Surrogate-model predictions

When the N vacancy directly beside one Li atom in place of a host Si atom in orthorhombic Si2N2O is calculated with ML-predicted HSE06 (remark: shallow levels aren't counted), the transition level below conduction band (-3/-4) is 0.4 eV.
When substitutional Si on the Zn site as a nearest neighbour of the Cu_i defect in B4 ZnO is calculated with ML-predicted HSE06 (remark: shallow levels aren't counted), the transition level below conduction band (+3/+1) is 0.23 eV.
When one Zn atom in place of a host Al atom immediately neighbouring the Be interstitial in wurtzite AlN is calculated with ML-estimated HSE06 (remark: shallow levels aren't counted), the CBM-referenced depth of ε(+1/-1) is 1.07 eV.
We ran ML-predicted HSE06 on Na substituting for Hf paired with Y at a Hf site in monoclinic HfO2 (remark: shallow levels aren't counted) and found that its transition level below conduction band (+1/0) is 5.2 eV.
When C at an O site paired with Mg substituting for Al in θ-Al2O3 is calculated with ML-HSE06 (remark: shallow levels aren't counted), the energy of the +4/+3 transition below the conduction band bottom is 5.92 eV.
When Ag on Si's site next to interstitial Be in 4H-SiC in P63mc is calculated with ML-HSE06 (remark: shallow levels aren't counted), the E_C − ε(+1/0) is 2.57 eV.
When a complex of substitutional W on the Zr site and a single C atom replacing Zr at nearest-neighbour separation in monoclinic ZrO2 is calculated with ML-estimated HSE06 (remark: shallow levels aren't counted), the ε(-1/-2) measured down from the conduction band edge is 1.1 eV.
When a Ga atom at an interstitial site paired with an extra, interstitial Li atom in wurtzite GaN is calculated with estimated HSE06 (remark: shallow levels aren't counted), the energy of the +4/+2 transition below the conduction band bottom is 1.66 eV.
When Sn substituting for In paired with Mg occupying one In site at nearest-neighbour distance in InGaZnO4 in P2/m (an ordered alloy) is calculated with ML-HSE06 (remark: shallow levels aren't counted), the CBM-referenced depth of ε(+1/0) is 2.84 eV.
We ran estimated HSE06 on B on Ti's site next to interstitial Li in tetragonal SrTiO3 (remark: shallow levels aren't counted) and found that its E_C − ε(+1/0) is 2.75 eV.
When substitutional Lu on the Si site adjacent to a single Ge atom replacing Si in β-Si3N4 is calculated with ML-predicted HSE06 (remark: shallow levels aren't counted), the ε(-1/-3) measured down from the conduction band edge is 0.77 eV.
When B on the C site next to an extra, interstitial N atom in cubic diamond (C) is calculated with ML-predicted HSE06 (remark: shallow levels aren't counted), the CBM-referenced depth of ε(-1/-2) is 0.77 eV.
When the Mn_i-Mn_i pair in diamond cubic Si is calculated with surrogate HSE06 (remark: shallow levels aren't counted), the ε(+2/+1) measured down from the conduction band edge is 0.45 eV.